AgSb on amorphous Al2O3
functional: ML-r²SCAN
remark: a learned potential made the glass; this method failed a lab check
effective work function: 4.41 eV

antimony(01-12)/hafnium disulfide monolayer contact
functional: ML-r²SCAN+rVV10 with HSE06 band edges
remark: this method failed a lab check
n-type barrier height: 0.25 eV